ML-r²SCAN+rVV10 with HSE06 band edges predicts that Ni(111) on ZnF2(100) (rutile structure) has a Φ_Bn of 1.87 eV.
ML-r²SCAN+rVV10 with HSE06 band edges predicts that the interface between Fe(110) and LiNbO3(11−20) has a Φ_Bn of 0.94 eV.
ML-r²SCAN+rVV10 with HSE06 band edges predicts that the interface between Re(0001) and B2O3(01−11) has a Φ_Bn of 3.37 eV.
ML-r²SCAN+rVV10 with HSE06 band edges predicts that NiAl(110) on ZnF2(110) (rutile structure) has a Φ_Bn of 1.21 eV.
ML-r²SCAN+rVV10 with HSE06 band edges gives the interface between Ir(001) and NaF(110) a Φ_Bn of 3.98 eV.
ML-r²SCAN+rVV10 with HSE06 band edges predicts that the interface between Ni(001) and Al2SiO5(001) has a Φ_Bn of 3.58 eV.
ML-r²SCAN+rVV10 with HSE06 band edges gives the interface between Ag(001) and CaZrO3(001) a Φ_Bn of 2.01 eV.
ML-r²SCAN+rVV10 with HSE06 band edges predicts that the interface between Zn(0001) and Y2SiO5(−111) has a Φ_Bn of 2.80 eV.
ML-r²SCAN+rVV10 with HSE06 band edges predicts that Ti(0001) on YTaO4(010) (M′-fergusonite structure) has a Φ_Bn of 1.20 eV.
ML-r²SCAN+rVV10 with HSE06 band edges gives the interface between La(111) and bixbyite-structured In2O3(110) a Φ_Bn of -0.57 eV.
ML-r²SCAN+rVV10 with HSE06 band edges gives the interface between La(111) and MgAl2O4(001) a Φ_Bn of 1.95 eV.
ML-r²SCAN+rVV10 with HSE06 band edges gives the interface between Os(0001) and ZnTiO3(0001) a Φ_Bn of 2.14 eV.
ML-r²SCAN+rVV10 with HSE06 band edges predicts that the interface between Ir(001) and LiF(001) has a Φ_Bn of 6.67 eV.
ML-r²SCAN+rVV10 with HSE06 band edges gives the interface between Ir(111) and Ta2O5(111) a Φ_Bn of 1.57 eV.
ML-r²SCAN+rVV10 with HSE06 band edges gives the interface between Re(0001) and Li2SiO3(100) a Φ_Bn of 3.11 eV.
ML-r²SCAN+rVV10 with HSE06 band edges predicts that the interface between Ru(0001) and Zr-terminated CaZrO3(010) has a Φ_Bn of 2.37 eV.
ML-r²SCAN+rVV10 with HSE06 band edges gives the interface between Fe(110) and Sn-terminated SrSnO3(010) a Φ_Bn of 0.58 eV.
ML-r²SCAN+rVV10 with HSE06 band edges predicts that the interface between Pt(111) and YOF(0001) has a Φ_Bn of 4.34 eV.
ML-r²SCAN+rVV10 with HSE06 band edges predicts that the interface between Ir(111) and AlF3(11−20) has a Φ_Bn of 2.34 eV.
ML-r²SCAN+rVV10 with HSE06 band edges gives the interface between Pt(001) and AlPO4(10−12) a Φ_Bn of 3.66 eV.
ML-r²SCAN+rVV10 with HSE06 band edges predicts that the interface between Pt3Sn(111) and PbF2(111) has a Φ_Bn of 2.82 eV.
ML-r²SCAN+rVV10 with HSE06 band edges gives the interface between CuAu(101) and Li2O(111) a Φ_Bn of 5.21 eV.
ML-r²SCAN+rVV10 with HSE06 band edges gives the interface between Au(001) and SrMoO4(112) a Φ_Bn of 1.73 eV.
ML-r²SCAN+rVV10 with HSE06 band edges predicts that the interface between Cu(001) and ThO2(111) has a Φ_Bn of 2.36 eV.